Crystal  Space group  Case  Theory  Remark  Result
YZrZn4 (21-31) surface  P6/mmm  -  ML-r²SCAN  -  surface energy 1.53 J m⁻²
Ba2SrCaAs2O  Immm  300 K  ML-r²SCAN+rVV10  -  isotope-pure lattice thermal conductivity (LTC) 2.11 W/mK
MnSO3  R-3  -  ML-r²SCAN+U  -  predicted band gap 4.21 eV
non-crystalline S0.68As0.32  -  -  ML-r²SCAN+rVV10  a learned potential made the glass  tensile modulus 12.9 GPa
Pb4ScNb3O13  P1  -  ML-r²SCAN  -  bulk modulus 100 GPa
SrRh6GaP3  P-6m2  -  ML-r²SCAN  -  formation energy -0.85 eV atom⁻¹
Os2CoAs  F-43m  -  ML-r²SCAN  -  modulus of rigidity (G) 59 GPa
non-crystalline Zn0.67Ti0.18Sn0.15O1.33  -  -  ML-r²SCAN+rVV10  a learned potential made the glass  gravimetric density 5.55 g/cm³
Ti2MoAu  Fm-3m  -  ML-r²SCAN  -  modulus of rigidity (G) 64 GPa
Al4VCuO8 (100) surface  P-1  from the bulk band edges  ML-HSE  -  IP 5.14 eV
Ag2SnSe3 (110) surface  P2_1/c  -  ML-r²SCAN+rVV10  -  IP 5.58 eV
In0.6875Ga0.3125As0.5625P0.4375/InxGa1−xAs (x = 0.375) interface on a (001) In0.215Ga0.785As substrate  -  -  ML-HSE06 + spin-orbit coupling  this method failed a lab check  valence band offset of In0.6875Ga0.3125As0.5625P0.4375 with respect to In0.375Ga0.625As -0.14 eV